Rough figures, taken from calculations and perturbed at random.

According to approximate DFT-HSE06, the (−1/−3) transition level below the conduction band for the Cu-vacancy pair (Cu(Ga)–V(As)) in zinc-blende GaAs (remark: the host may rearrange around Cu_Ga–v_As(-3)) equals -0.21 eV.
We consider the F-Re pair (F(S)–Re(Mo)) in 2H-MoS₂, for which the approximate DFT-r2SCAN (0/−1) acceptor level above the valence band is about 1.7 eV.
The electron injection barrier obtained with approximate r2SCAN+rVV10 with HSE06 band edges for the HfC(100)/CaHBr(001) contact (remark: this method failed a lab check: a barrier's change between two metals on one substrate) is about 1.52 eV.
According to approximate r2SCAN+rVV10 with HSE06 band edges, the VBO (bottom layer relative to the top layer) for PbFI/SnSe₂ bilayer (remark: this method failed a lab check: barrier for holes) equals about 0.40 eV.
The approximate DFT-HSE06 data give the binding energy (Fermi level at the conduction band minimum, positive = bound) for the Li-Na pair (Li(Mg)–Na(Mg)) in MgO (No. 225) as about -0.18 eV.
Applied to bismuth occupying germanium or silicon sites at the interface of silicon grown on (001)-oriented Si₀.₇₅Ge₀.₂₅ (incorporated dose: 0.83x10^14 at/cm2) (remark: the alloy is an ordered stand-in), approximate DFT-r2SCAN gives the dopant energy at the interface relative to that in bulk Si₀.₇₅Ge₀.₂₅ as about 0.00 eV.
With exchange and correlation described by approximate DFT-r2SCAN, the upper bound on the 3D migration barrier for diffusion of interstitial Zn in BeO (No. 186, wurtzite, doubly positive) is 1.46 eV.
The VBO (film relative to the substrate) obtained with approximate r2SCAN+rVV10 with HSE06 band edges for the GeS(100)/BeO(101̄0) interface is about 3.3 eV.
System: V(Zn)-mediated Sc(Zn) diffusion in ZnS (No. 216, zinc-blende, singly negative); functional: approximate DFT-HSE06; Em (3D): about 1.05 eV.
Within approximate r2SCAN+rVV10 with HSE06 band edges, the CBO (film relative to the substrate) for the Ag₂BaS₂(0001)/BaTiF₆(112̄0) interface comes to 0.5 eV.
The approximate PBE0 prediction for the (+6/+5) transition level above the valence band of N on O's site next to P on Si's site in ZrSiO4 (I41/amd) (remark: N_O–P_Si(+6) may not be converged; N_O–P_Si(+5) may not be converged; the host may rearrange around N_O–P_Si(+5)) is about 0.9 eV.
The approximate DFT-r2SCAN result for the binding energy (Ga(Al)⁻² + La(Al)⁰ -> (Ga(Al)–La(Al))⁻², positive = bound) of the Ga-La pair (Ga(Al)–La(Al)) in α-Al₂O₃ (remark: some electrons of Ga_Al(-2) may be the host's own) is 0.1 eV.
The approximate DFT-r2SCAN prediction for the maximum E_saddle among steps that move the dopant of V(Zn)-mediated Li(Zn) diffusion in ZnTe (No. 216, zinc-blende, triply negative) (remark: The guest and the vacancy have formal charges of one sign, so they may repel, and be kept together only by the definition) is 0.10 eV.
This section concerns V(Y)-mediated Ti(Y) diffusion in YOF (No. 166, rhombohedral, doubly negative) (remark: In r2SCAN the search met a form with two or more host atoms on other elements' sites, 2.3 eV under the path's top; The lowest form's or the saddle's largest moves, in the smaller cell and then in HSE06, add up to over 0.8 Å, so HSE06's value is less sure), whose upper bound on the 3D migration barrier in approximate DFT-r2SCAN is 4.77 eV.
Applied to the B-B pair (B(Si)–B(Si)) in HfSiO₄ (No. 141) (remark: the host may rearrange around B_Si–B_Si(+1); a lower state of B_Si–B_Si(+1) may be missing), approximate DFT-r2SCAN gives the (+1/−2) transition level above the valence band as 0.64 eV.
The approximate DFT-r2SCAN result for the site energy when replacing aluminum in the interior of Al₀.₂₅Ga₀.₇₅N, with the main interface site taken as zero of a substitutional Zn impurity (Al or Ga site) at the Al₀.₂₅Ga₀.₇₅N/GaN(0001) interface (incorporated dose: 2.85x10^14 at/cm2) is 0.10 eV.
